Estimates, from a fitted model

Columns: ML-estimated a-axis length [Å]; ML-estimated formation enthalpy per atom [eV/atom]; ML-estimated atomic volume [Å^3]; ML-estimated Young modulus [GPa]; ML-estimated incompressibility [GPa]
CsYTe2 (cesium yttrium telluride) [P63/mmc] | 4.46, -1.63, 39, 43, 28.8
ZnCr0.62In1.38Se4 (zinc chromium indium selenide) [Fd-3m] | 11.1, -0.71, 24, 66, 66
SmAl7Cu3 [R-3c] | 8.9, -0.33, 16.1, 160, 101
Cs0.43Co0.86Fe1.57F6 [Fd-3m] | 9.2, -2.58, 13.6, 79, 73
Y3WO6Cl3 [P63/m] | 9.1, -3.12, 14.4, 140, 114
Cu2Ge2Li [P4/nmm] | 3.99, -0.14, 15.3, 80, 84
HoNiN2 (holmium nickel nitride) [P41] | 3.88, -0.95, 11.6, 220, 161
BaCu2Ge0.93Sn0.07Se4 [P31] | 7.2, -0.83, 25, 57, 48.5
B2Br9Cs3 [P63/mmc] | 8.8, -1.34, 35, 10, 8.4
ZrC4Ir3 [P63/m] | 4.99, -0.10, 11.5, 250, 254
Li7Na6S16 (lithium sodium sulfide) [Fm-3m] | 6.6, -1.01, 20, 32, 24.9
CdTeS2 [P-421m] | 6.5, -0.34, 25, 42, 32.6
Rb3B12H12Al [R-3m] | 10.4, -0.37, 12.6, 31, 22.6
MnNbMo [Im-3m] | 3.96, -0.10, 15.1, 240, 207
Mn-Co compound MnCo [P4/mmm] | 2.66, -0.13, 11.8, 240, 165
NiB1.2N0.8 [P6/mmm] | 4.24, -0.32, 8.4, 250, 192
LaAlSi0.05Ge0.95 [I41md] | 4.35, -0.73, 23, 130, 80
BTe3As [R-3] | 7.3, 0.03, 28, 32, 25.7
K2CeCl6 (potassium cerium chloride) [P-3m1] | 7.3, -2.28, 30, 19, 14.7
Cr-Mo-Ga compound Cr1.53Mo1.47Ga [Pm-3n] | 4.83, -0.14, 13.7, 270, 195
Dy4ZrOs [F-43m] | 12.1, -0.25, 26, 79, 71
CsLuO2 (cesium lutetium oxide) [R-3m] | 3.42, -2.96, 17.6, 130, 91
LiGd(WO4)2 [I41/a] | 5.24, -2.69, 12.4, 100, 104
Zn0.91Fe0.09Cu2GeSe4 [I-42m] | 5.64, -0.44, 22, 72, 67